Estimated by a model fitted to DFT

bixbyite In2O3, O_In-Si_In complex | ML-predicted HSE06 (remark: shallow levels aren't counted) | transition level above valence band (+1/0) 2.03 eV
hexagonal La2O3, Ca on the La sublattice in the first coordination shell of an empty La lattice site | estimated HSE06 (remark: shallow levels aren't counted) | depth of the -2/-4 level below the CBM 3.5 eV
β-Ga2O3, B_Ga-Li_i complex | ML-HSE06 | fixed-charge binding energy for B_Ga(0) + Li_i(+1) → B_Ga–Li_i(+1) 0.5 eV
rhombohedral YOF, interstitial W atom in charge state +1 | ML-predicted HSE06 | migration enthalpy 1.87 eV